# Learned estimates of DFT results for possibly hypothetical materials

With ML-r2SCAN, we obtain for AlGa$_{3}$Ca$_{3}$ [C2/m] a formation energy of -0.5 eV/atom.
Calculations on InMg$_{2}$Sr$_{3}$ [P2$_{1}$/m] with ML-r2SCAN yield an estimated E$_{gap}$ of 0.0 eV.
With ML-r2SCAN+rVV10, we obtain for single-layer α-In$_{2}$Se$_{3}$ (octahedral In down) contacted by NbSe$_{2}$ an unrelaxed interfacial cleavage energy of 0.2 J/m².
Calculations on the (110) facet of Mo$_{2}$AgTlO$_{6}$ [P2$_{1}$/c] with ML-r2SCAN yield an ionisation energy of 5.5 eV.
With ML-r2SCAN, we obtain for Au dissolved in Cu at 650 K a Gibbs free energy of grain boundary segregation of -0.3 eV.
Calculations on amorphous Ge14Te6As80 with ML-r2SCAN+D3 (remark: a learned potential made the glass) yield an estimated electronic gap not counting tail states of 1.3 eV.
With ML-r2SCAN, we obtain for Sn$_{9}$Ge$_{3}$S$_{5}$O$_{15}$ [Pnnm] an estimated E$_{gap}$ of 1.6 eV.
With ML-PBEsol, we obtain for Cu$_{2}$MgSi$_{2}$ [I4/mmm] an estimated E$_{gap}$ of 0.0 eV.
With ML-r2SCAN+rVV10 with HSE06 band edges, we obtain for hexagonal ScB$_{2}$ (0001) deposited on trigonal SnSe$_{2}$ (0001) (remark: this method failed a lab check) an n-SBH of 0.2 eV.
Calculations on amorphous Ge25Sn5Se70 with ML-r2SCAN+rVV10 (remark: a learned potential made the glass) yield a formation energy relative to the pure elements of -0.2 eV/atom.
With ML-HSE06+SOC, we obtain for the Sn/In$_{0.1875}$Al$_{0.8125}$As$_{0.6875}$Sb$_{0.3125}$ heterojunction grown on Si(001) (remark: this method failed a lab check) a CBM of the second layer relative to the first layer of -0.1 eV.
With an ML model of a learned potential, we obtain for amorphous Si16Sb27Ge6Se36S15 a dens. of 4.0 g/cm3.
Calculations on amorphous Se48Y45La7 oxide with ML-r2SCAN (remark: a learned potential made the glass) yield an energy of formation (E$_{form}$) of -2.6 eV/atom.
Calculations on the (331) surface of Sc2MnGe [Fm-3m] with ML-r2SCAN yield a work function of 3.4 eV.
Calculations on the (130) facet of Ti$_{4}$YN$_{6}$ [Cmcm] with ML-RPBE yield a DFT (RPBE) adsorption energy for Cl* of -1.6 eV.
With ML-r2SCAN, we obtain for the (112) surface of Fe5Sb3 [I4/mcm] a work function of 4.4 eV.
With ML-HSE06+SOC, we obtain for the In$_{0.6875}$Ga$_{0.3125}$As/InAs heterojunction grown on ZnTe(001) (remark: this method failed a lab check) a VBM of the first layer relative to the second layer of 0.1 eV.
With ML-r2SCAN with HSE06 band edges, we obtain for the TiSb/O-terminated diamond (001) interface (remark: this method failed a lab check) an n-SBH of 2.7 eV.
With ML-r2SCAN, we obtain for TiGe [Cmcm] a room-temperature resistivity of 33 μΩ-cm.
With ML-HSE06, we obtain for Fe$_{2}$Ga$_{2}$Zn$_{2}$Te$_{4}$Se$_{3}$ [P$\bar{1}$] an ε$_{∞}$ of 7.4.
Calculations on ZnTi$_{2}$Tm$_{6}$SeS$_{4}$ [Cm] with ML-HSE06 (remark: 4f levels left out) yield an estimated E$_{gap}$ of 0.0 eV.
With ML-r2SCAN+rVV10, we obtain for AuSn₂Te₄ [P3m1, trigonal] a plasma energy ħω_p of 2.9 eV.
With ML-r2SCAN, we obtain for Ta$_{4}$Hf$_{2}$CaSrO$_{12}$ [P2$_{1}$/m] (remark: without LO-TO splitting) a highest phonon wavenumber at q = 0 (without LO–TO splitting) of 757 cm⁻¹.
With ML-r2SCAN, we obtain for AuHo$_{3}$S$_{5}$ [R32] (remark: 4f levels left out) an estimated E$_{gap}$ of 1.9 eV.
Calculations on interstitial Ge in SrGeN2 [Pbca] with ML-r2SCAN with HSE06 band edges (remark: further charges may be stable) yield an acceptor ionization energy (0/-1) of 2.6 eV.
Calculations on YLaSe$_{3}$ [I$\bar{4}$2m] with ML-HSE06 yield an estimated E$_{gap}$ of 1.3 eV.
Calculations on Ti2IrZrCu2Sc2 [P-4m2] with ML-r2SCAN yield a bulk elastic modulus of 125 GPa.
With ML-r2SCAN, we obtain for a neutral missing zinc atom in zinc silicate [Pnma] (Zn-rich limit) a formation enthalpy of 7.4 eV.
With ML-r2SCAN, we obtain for RhBiS [P2$_{1}$3] a bulk elastic modulus of 118 GPa.
With ML-r2SCAN with HSE06 band edges, we obtain for antisite aluminum on the sulfur sublattice in Ag$_{2}$InAlTe$_{2}$S$_{2}$ [P$\bar{1}$] (remark: further charges may be stable) a charge-state transition level (+1/0) referenced to the VBM of 0.8 eV.
With ML-r2SCAN, we obtain for PdZnYb [Pnma] a shear modulus G of 26 GPa.
Calculations on the (11$\bar{2}$1) facet of Al$_{4}$Ta$_{12}$Hf$_{2}$Ge [P$\bar{6}$2m] with ML-r2SCAN yield a surface energy γ of 2.4 J/m².